Machine-learning estimates, not calculations

| Crystal | Theory | Remark | Work of separation [J/m²] |
|---|---|---|---|
| La(111) deposited on LaScO3(001) | ML-estimated r2SCAN+rVV10 | this method failed a lab check: a work of adhesion's change between two substrates | 1.45 |
| cubic TaN(100)/orthorhombic Pd3B(110) junction | ML-estimated r2SCAN+rVV10 | - | 2.76 |